Estimated by a model fitted to DFT

Task: estimate the estimated r2SCAN+rVV10 result for a Li3NbO4(100) [I-43m]/NiO(100) [Fm-3m] junction.
Answer: work of separation 2.25 J/m²

Q: What does estimated r2SCAN+rVV10 give for a Ta6S(10-1) [C2/c]/ZrO2(110) [Fm-3m] junction (remark: this method failed a lab check: work of separation)?
A: The work of separation is 2.03 J/m².

Task: estimate the estimated r2SCAN+rVV10 result for Sb(0001) on Ti2N(110) (anti-rutile structure) (remark: this method has passed no lab check, and failed one on pairs that react).
Answer: work of separation 2.28 J/m²

Q: What does estimated r2SCAN+rVV10 give for a Fe(110) [Im-3m]/C(110) [Fd-3m] junction (remark: this method failed a lab check: work of separation)?
A: The work of separation is 5.13 J/m².

Q: What does estimated r2SCAN+rVV10 give for a Cs2HgO2(001) [I4/mmm]/KHgF3(100) [Pm-3m] junction?
A: The work of separation is 1.25 J/m².

Task: estimate the estimated r2SCAN+rVV10 result for a Hf5Ge3(10-10) [P6_3/mcm]/ThNi2(10-11) [P6/mmm] junction.
Answer: work of separation 3.5 J/m²

Q: What does estimated r2SCAN+rVV10 give for a ScPt3(111) [Pm-3m]/PrH2(111) [Fm-3m] junction?
A: The work of separation is 2.69 J/m².

Task: estimate the estimated r2SCAN+rVV10 result for Cu3Au(111) in contact with HfSi2(111) (remark: this method has passed no lab check, and failed one on pairs that react).
Answer: work of separation 2.67 J/m²

Task: estimate the estimated r2SCAN+rVV10 result for Ru(0001) in contact with Y2Si2O7(110) (remark: this method failed a lab check: a work of adhesion's change between two substrates).
Answer: work of separation 1.08 J/m²

Task: estimate the estimated r2SCAN+rVV10 result for a Na2PtO2(010) [Immm]/MgF2(100) [P4_2/mnm] junction.
Answer: work of separation 0.98 J/m²

Task: estimate the estimated r2SCAN+rVV10 result for a Ni3N(10-11) [P6_322]/LaMg2(110) [Fd-3m] junction.
Answer: work of separation 3.57 J/m²

Q: What does estimated r2SCAN+rVV10 give for a Ta2C(01-11) [P-3m1]/ThP(100) [Fm-3m] junction?
A: The work of separation is 2.19 J/m².

Task: estimate the estimated r2SCAN+rVV10 result for a TiO(20-1) [C2/m]/InTe(111) [Fm-3m] junction.
Answer: work of separation 1.68 J/m²

Task: estimate the estimated r2SCAN+rVV10 result for a Cd(10-11) [P6_3/mmc]/LiI(100) [Fm-3m] junction (remark: this method failed a lab check: work of separation).
Answer: work of separation 0.31 J/m²

Task: estimate the estimated r2SCAN+rVV10 result for a BaS(100) [Fm-3m]/TaON(100) [P2_1/c] junction.
Answer: work of separation 0.61 J/m²

Task: estimate the estimated r2SCAN+rVV10 result for a Ni(111) [Fm-3m]/NiB(010) [Cmcm] junction.
Answer: work of separation 3.91 J/m²